Neural-network predictions for materials that may not exist (not calculations)

ML-r2SCAN predicts that AlN (0001) contacted by Gd has an energy per unit interface area of 0.02 J/m^2. ML-r2SCAN gives SiGe (100) contacted by ReO₃ an energy per unit interface area of -2.23 J/m^2. ML-r2SCAN gives AuAl2 on Ga2AsP(001) an energy per unit interface area of 0.94 J/m^2. ML-r2SCAN gives GaAs (100) contacted by Ti₂Cu₃ an energy per unit interface area of -0.16 J/m^2. ML-r2SCAN predicts that YCu5 on BP(110) has an energy per unit interface area of 1.06 J/m^2. ML-r2SCAN predicts that Fe on α-Ga2O3(0001) has an energy per unit interface area of 3.31 J/m^2. ML-r2SCAN gives AlSb (001) contacted by Nb₃Au an energy per unit interface area of 0.79 J/m^2. ML-r2SCAN predicts that BAs (001) contacted by In has an energy per unit interface area of 0.31 J/m^2. ML-r2SCAN gives ScGa on Ga2AsP(110) an energy per unit interface area of -0.29 J/m^2. ML-r2SCAN predicts that InGaAs₂ (110) contacted by ScSi has an energy per unit interface area of -0.16 J/m^2. ML-r2SCAN gives TiPdGe on CdS(0001) an energy per unit interface area of -0.01 J/m^2. ML-r2SCAN gives β-Ga₂O₃ (001) contacted by TiPdGe an energy per unit interface area of -0.64 J/m^2. ML-r2SCAN gives InGaAs₂ (001) contacted by Sc₅Sn₃ an energy per unit interface area of -0.84 J/m^2. ML-r2SCAN predicts that AlGaN₂ (101̄0) contacted by AuAl₂ has an energy per unit interface area of 1.05 J/m^2. ML-r2SCAN gives ZnO (101̄0) contacted by Tl an energy per unit interface area of 0.91 J/m^2. ML-r2SCAN gives α-Ga₂O₃ (0001) contacted by ReSi an energy per unit interface area of -0.19 J/m^2. ML-r2SCAN gives BAs (110) contacted by ScIr₂ an energy per unit interface area of 0.75 J/m^2. ML-r2SCAN predicts that α-Ga₂O₃ (0001) contacted by PtPb₄ has an energy per unit interface area of 1.14 J/m^2. ML-r2SCAN predicts that Fe on AlN(0001) has an energy per unit interface area of 4.61 J/m^2. ML-r2SCAN predicts that Si (100) contacted by Mo₂C, with Li segregated at the interface has an energy per unit interface area of 1.06 J/m^2. ML-r2SCAN predicts that Ba on AlAs(001) has an energy per unit interface area of -1.65 J/m^2. ML-r2SCAN gives ZnS (110) contacted by Nb₃Os an energy per unit interface area of 0.78 J/m^2. ML-r2SCAN gives Ti3Pt on ZnS(001) an energy per unit interface area of -0.16 J/m^2. ML-r2SCAN gives Si (110) contacted by Ta₂Ni an energy per unit interface area of 0.21 J/m^2. ML-r2SCAN gives c-BN (001) contacted by PdSn an energy per unit interface area of 5.04 J/m^2. ML-r2SCAN predicts that CdTe (001) contacted by Ba has an energy per unit interface area of -3.89 J/m^2. ML-r2SCAN predicts that AlGaSb₂ (001) contacted by YB₁₂ has an energy per unit interface area of 1.34 J/m^2. ML-r2SCAN predicts that MoB on InP(001) has an energy per unit interface area of 1.52 J/m^2. ML-r2SCAN predicts that GaSb (110) contacted by TiP has an energy per unit interface area of 1.31 J/m^2. ML-r2SCAN predicts that Ge (111) contacted by GdSi has an energy per unit interface area of -0.09 J/m^2. ML-r2SCAN gives Zr3Ga2 on AlSb(110) an energy per unit interface area of 0.47 J/m^2. ML-r2SCAN gives ZnO (0001) contacted by AuPb₂ an energy per unit interface area of 0.95 J/m^2.